{"formula": "YB₁₂ (110) on top of Ca₂Pt₃O₈ (0001)", "xc": "ML-r2SCAN+rVV10 with HSE06 band edges", "remark": "this method failed a lab check", "hole barrier [eV]": 1.66}
{"formula": "NbIr (110) on top of BeO (10-10)", "xc": "ML-r2SCAN+rVV10 with HSE06 band edges", "remark": "this method failed a lab check", "hole barrier [eV]": 4.72}
{"formula": "P-421c Pd4Se(100) on C2221 BaNb2O6(021)", "xc": "ML-r2SCAN+rVV10 with HSE06 band edges", "remark": "this method failed a lab check", "hole barrier [eV]": 3.44}
{"formula": "PrMg (110) on top of BiOCl (001)", "xc": "ML-r2SCAN+rVV10 with HSE06 band edges", "remark": "this method failed a lab check; 4f levels left out", "hole barrier [eV]": 3.61}
{"formula": "MgB₂ (10-10) on top of ZnGa₂O₄ (110)", "xc": "ML-r2SCAN+rVV10 with HSE06 band edges", "remark": "this method failed a lab check", "hole barrier [eV]": 3.87}
{"formula": "ScNi₂ (100) on top of ferroelectric orthorhombic ZrO₂ (100)", "xc": "ML-r2SCAN+rVV10 with HSE06 band edges", "remark": "this method failed a lab check", "hole barrier [eV]": 4.44}
{"formula": "I4/mmm Pt2Si(101) on Fm-3m SrS(100)", "xc": "ML-r2SCAN+rVV10 with HSE06 band edges", "remark": "this method failed a lab check", "hole barrier [eV]": 1.98}
{"formula": "MgB₂ (10-11) on top of Cu₂HgGeS₄ (110)", "xc": "ML-r2SCAN+rVV10 with HSE06 band edges", "remark": "this method failed a lab check", "hole barrier [eV]": 0.78}
{"formula": "P6/mmm NbAu2(10-11) on F-43m GaP(111)B", "xc": "ML-r2SCAN+rVV10 with HSE06 band edges", "remark": "this method failed a lab check", "hole barrier [eV]": 0.78}
{"formula": "NbP (101) on top of RbLuS₂ (0001)", "xc": "ML-r2SCAN+rVV10 with HSE06 band edges", "remark": "this method failed a lab check", "hole barrier [eV]": 0.20}
{"formula": "AuSn₄ (010) on top of BeP₂ (110)", "xc": "ML-r2SCAN+rVV10 with HSE06 band edges", "remark": "this method failed a lab check", "hole barrier [eV]": 0.71}
{"formula": "C2/c Pd5B2(100) on I4/mmm Ba3In2O6(001), fit 2", "xc": "ML-r2SCAN+rVV10 with HSE06 band edges", "remark": "this method failed a lab check", "hole barrier [eV]": 2.23}
{"formula": "Pnma Ni2Ge(001) on Cmce BaSiN2(010)", "xc": "ML-r2SCAN+rVV10 with HSE06 band edges", "remark": "this method failed a lab check", "hole barrier [eV]": 0.89}
{"formula": "NiAl (110) on top of KMgF₃ (100)", "xc": "ML-r2SCAN+rVV10 with HSE06 band edges", "remark": "this method failed a lab check", "hole barrier [eV]": 5.81}
{"formula": "LuS (100) on top of FeP₂ (101)", "xc": "ML-r2SCAN+rVV10 with HSE06 band edges", "remark": "this method failed a lab check", "hole barrier [eV]": 0.75}
{"formula": "ScPd₃ (100) on top of MoO₃ (100)", "xc": "ML-r2SCAN+rVV10 with HSE06 band edges", "remark": "this method failed a lab check", "hole barrier [eV]": 3.07}
{"formula": "Y₃Ge₄ (001) on top of La₂O₂S (0001)", "xc": "ML-r2SCAN+rVV10 with HSE06 band edges", "remark": "this method failed a lab check", "hole barrier [eV]": 3.21}
{"formula": "CrSb (10-10) on top of rhombohedral GeTe (11-20)", "xc": "ML-r2SCAN+rVV10 with HSE06 band edges", "remark": "this method failed a lab check", "hole barrier [eV]": 0.12}
{"formula": "LaMg (100) on top of NiBr₂ (0001)", "xc": "ML-r2SCAN+rVV10 with HSE06 band edges", "remark": "this method failed a lab check", "hole barrier [eV]": 2.29}
{"formula": "PdAs₂ (111) on top of BAs (110)", "xc": "ML-r2SCAN+rVV10 with HSE06 band edges", "remark": "this method failed a lab check", "hole barrier [eV]": 0.34}
{"formula": "CuS (0001) on top of NaBr (100)", "xc": "ML-r2SCAN+rVV10 with HSE06 band edges", "remark": "this method failed a lab check", "hole barrier [eV]": 3.60}
{"formula": "TaB₂ (10-11) on top of CuGaO₂ (01-12)", "xc": "ML-r2SCAN+rVV10 with HSE06 band edges", "remark": "this method failed a lab check", "hole barrier [eV]": 1.60}
{"formula": "Ir (100) on top of KO (111)", "xc": "ML-r2SCAN+rVV10 with HSE06 band edges", "remark": "this method failed a lab check", "hole barrier [eV]": 0.97}
{"formula": "Mo₂C (010) on top of CuRhO₂ (01-12)", "xc": "ML-r2SCAN+rVV10 with HSE06 band edges", "remark": "this method failed a lab check", "hole barrier [eV]": 1.06}
{"formula": "Pd (111) on top of vacancy-ordered double perovskite K₂PdBr₆ (110), coincidence cell 3", "xc": "ML-r2SCAN+rVV10 with HSE06 band edges", "remark": "this method failed a lab check", "hole barrier [eV]": 1.22}
{"formula": "CoAl (100) on top of InSe (0001) (P-6m2), coincidence cell 2", "xc": "ML-r2SCAN+rVV10 with HSE06 band edges", "remark": "this method failed a lab check", "hole barrier [eV]": 0.56}
{"formula": "ZrRu (110) on top of Sr₃V₂O₈ (01-12)", "xc": "ML-r2SCAN+rVV10 with HSE06 band edges", "remark": "this method failed a lab check", "hole barrier [eV]": 4.58}
{"formula": "HfN (100) on top of BaZrO₃ (100)", "xc": "ML-r2SCAN+rVV10 with HSE06 band edges", "remark": "this method failed a lab check", "hole barrier [eV]": 4.53}
{"formula": "Ir₃Ge₇ (110) on top of NiSi₃P₄ (100)", "xc": "ML-r2SCAN+rVV10 with HSE06 band edges", "remark": "this method failed a lab check", "hole barrier [eV]": 0.35}
{"formula": "Pnma TiSi(001) on P63mc InN(0001)A", "xc": "ML-r2SCAN+rVV10 with HSE06 band edges", "remark": "this method failed a lab check", "hole barrier [eV]": 1.45}
{"formula": "Pt (111) on top of K₂MgH₄ (001)", "xc": "ML-r2SCAN+rVV10 with HSE06 band edges", "remark": "this method failed a lab check", "hole barrier [eV]": 2.74}
{"formula": "P6422 TaSi2(10-10) on I4/mcm Ba3SiO5(001)", "xc": "ML-r2SCAN+rVV10 with HSE06 band edges", "remark": "this method failed a lab check", "hole barrier [eV]": 2.63}